{"compound": "LaRhAuSi2", "space_group": "I-4m2, tetragonal", "method": "ML-DFT (r2SCAN)", "cell volume per atom [Å^3/atom]": 18.5}
{"compound": "MoFe2Ag", "space_group": "P4/mmm, tetragonal", "method": "ML-DFT (r2SCAN)", "absorptive part of the interband relative permittivity at 1.5 eV": 37.9}
{"compound": "Tl2TiW3O12", "space_group": "I41/amd, tetragonal", "method": "ML-DFT (r2SCAN)", "width of the widest forbidden frequency range between phonon bands [cm^-1]": 74}
{"compound": "Sr2Ni3Zn4Sn", "space_group": "P-4m2, tetragonal", "method": "ML-DFT (r2SCAN)", "absorptive part ε_2 of the interband dielectric function averaged from 800 to 2500 nm": 39.6}
{"compound": "Ba2AtIn2", "space_group": "C2/m", "method": "ML-DFT (r2SCAN)", "daylight transmittance of a 10 nm film [%]": 40.5}
{"compound": "BaTa2O6", "space_group": "P-31m, trigonal", "method": "ML-DFT (r2SCAN)", "predicted slope of the minimum direct gap vs. ln(V/V_0) [eV]": -0.62}
{"compound": "Cu2B2O5", "space_group": "P21/c", "system": "at 300 K", "method": "ML-DFT (r2SCAN)", "median phonon group velocity (heat-carrying modes) [km/s]": 2.87}
{"compound": "VW2Si", "space_group": "Ama2, orthorhombic", "method": "ML-DFT (r2SCAN)", "elastic constant C13 [GPa]": 160}